formula & symmetry & method & elastic tensor component C$_{11}$ [GPa] \\
\hline
SrMg$_{4}$Zn$_{4}$ & P4$_{2}$/nmc & ML-DFT-r2SCAN & 63 \\